ML-r2SCAN+rVV10 predicts that the Au(001)/fluorite-type ThO$_2$(110) interface (remark: this method failed a lab check) has an interfacial work of separation of 0.91 J/m².
ML-r2SCAN with HSE06 band edges gives the interface between LaTe and diamond(100) (remark: this method failed a lab check) a barrier height Φ$_{Bn}$ of 4.17 eV.
ML-r2SCAN+U gives Cs and As on each other's sites in Cs3As5O9 (P31m) (charge: 0) a site-exchange energy for two neighboring atoms of 2.21 eV.
ML-DFT (r2SCAN) gives cubic AgIrN (F$\bar{4}$3m, no. 216) a G-modulus of 43.8 GPa.
ML-r2SCAN+U+rVV10 predicts that monoclinic BaO$_8$Tc$_2$ (C2/m, no. 12) has a ΔH$_f$ of -1.92 eV/atom.
ML-r2SCAN and r2SCAN+rVV10 gives tetragonal Mg(C$_4$H$_4$N$_2$)(OCN) (I4$_1$22, no. 98) an electronic contribution to the dielectric constant of 2.64.
ML-r2SCAN+rVV10 with HSE06 band edges gives ZrTe$_5$(021) (Cmcm) on a PbS(111) (Fm$\bar{3}$m) substrate (remark: this method failed a lab check) a barrier height Φ$_{Bn}$ of 0.57 eV.
ML-r2SCAN+rVV10 gives the CoAl(110)/Si-terminated A15-type V$_3$Si(111) interface (remark: this method failed a lab check) an interfacial work of separation of 3.67 J/m².